Machine-learning estimates, not calculations

When Co2AlSi2(01-11)/TaNi2(110) is calculated with estimated r2SCAN+rVV10, the separation work is 3.91 J/m^2.
We ran estimated r2SCAN+rVV10 on PdAs2(110)/Bi2O2Se(103) (remark: this method failed a lab check: work of separation) and found that its separation work is 0.71 J/m^2.
When Im-3m Nb(110) on P63/mmc RhTe(10-10) is calculated with estimated r2SCAN+rVV10, the separation work is 3.09 J/m^2.
We ran estimated r2SCAN+rVV10 on Nb(111)/TaN(10-11) (P-62m) and found that its separation work is 3.83 J/m^2.
When FeP2(010)/B6O(01-12) is calculated with estimated r2SCAN+rVV10, the separation work is 3.67 J/m^2.
We ran estimated r2SCAN+rVV10 on Na2Te(110)/BaBiO3(010) and found that its separation work is 0.78 J/m^2.
When FeAl3Si2(001)/PdAs2(100) is calculated with estimated r2SCAN+rVV10, the separation work is 2.43 J/m^2.
When I4/mmm SrGa4(101) on Fm-3m Cs2TeCl6(110) is calculated with estimated r2SCAN+rVV10 (remark: this method failed a lab check: work of separation), the separation work is 1.21 J/m^2.
When InTe(100)/hexagonal NbN(10-10) is calculated with estimated r2SCAN+rVV10, the separation work is 0.63 J/m^2.
We ran estimated r2SCAN+rVV10 on Cu(100)/BeTe(111)B (remark: this method failed a lab check: work of separation) and found that its separation work is 1.39 J/m^2.
When Mg(0001)/Cu2CdSiTe4(103) is calculated with estimated r2SCAN+rVV10 (remark: this method failed a lab check: work of separation), the separation work is 0.87 J/m^2.
When Pd2Si(0001)/RuAs2(001) is calculated with estimated r2SCAN+rVV10 (remark: this method failed a lab check: work of separation), the separation work is 2.55 J/m^2.
We ran estimated r2SCAN+rVV10 on hexagonal GaN(11-20)/CdP2(110) and found that its separation work is 0.88 J/m^2.
When I4/mmm TaNi2(001) on P42/mnm MoO2(001) is calculated with estimated r2SCAN+rVV10, the separation work is 2.26 J/m^2.
When VN(100)/AuZn(100) is calculated with estimated r2SCAN+rVV10, the separation work is 1.49 J/m^2.
We ran estimated r2SCAN+rVV10 on BaS3(001)/BeSiN2(010) and found that its separation work is 0.81 J/m^2.
We ran estimated r2SCAN+rVV10 on YIr2(100)/Li3As(0001) (remark: this method failed a lab check: work of separation) and found that its separation work is 1.78 J/m^2.
We ran estimated r2SCAN+rVV10 on ScGe(010)/tetragonal PbTiO3(210) (remark: this method failed a lab check: work of separation) and found that its separation work is 2.11 J/m^2.
We ran estimated r2SCAN+rVV10 on Ag3Sn(100)/SrY2O4(100) (remark: this method failed a lab check: work of separation) and found that its separation work is 0.73 J/m^2.
When IrO2(101)/InPS4(100) is calculated with estimated r2SCAN+rVV10 (remark: this method failed a lab check: work of separation), the separation work is 0.99 J/m^2.
We ran estimated r2SCAN+rVV10 on t-ZrO2(001)/wurtzite CuI(11-20) and found that its separation work is 0.37 J/m^2.
When TiW(111) [bcc (111)]/InTe(111) is calculated with estimated r2SCAN+rVV10, the separation work is 3.33 J/m^2.
When Fm-3m TaN(100) on P4/mcc NbTe4(100) is calculated with estimated r2SCAN+rVV10, the separation work is 1.08 J/m^2.
We ran estimated r2SCAN+rVV10 on TaNi2(110)/RbTmS2(10-11) (remark: this method failed a lab check: work of separation) and found that its separation work is 1.25 J/m^2.
When tetragonal MoO2(001)/MoGe2(100) is calculated with estimated r2SCAN+rVV10, the separation work is 1.45 J/m^2.
When Te(10-10)/Ba2BiSbO6(11-20) is calculated with estimated r2SCAN+rVV10, the separation work is 0.35 J/m^2.
We ran estimated r2SCAN+rVV10 on the V-terminated A15-type V3Si(001)/Tl(0001) interface (remark: this method has passed no lab check, and failed one on pairs that react) and found that its ideal work of separation (W_sep) is 1.84 J/m^2.
We ran estimated r2SCAN+rVV10 on Nb3Se4(10-10)/rhombohedral InSe(0001) (remark: this method failed a lab check: work of separation) and found that its separation work is 0.62 J/m^2.
When the cuprite-type Cu2O(111)/In(101) interface is calculated with estimated r2SCAN+rVV10 (remark: this method failed a lab check: a work of adhesion's change between two substrates), the ideal work of separation (W_sep) is 1.32 J/m^2.
We ran estimated r2SCAN+rVV10 on P3121 GeO2(10-10) on Ibam SiS2(100) and found that its separation work is 0.75 J/m^2.
When YPt3(110)/Pd(100) is calculated with estimated r2SCAN+rVV10, the separation work is 3.88 J/m^2.
We ran estimated r2SCAN+rVV10 on P63/mmc Re(10-10) on Fm-3m YB12(100) and found that its separation work is 5 J/m^2.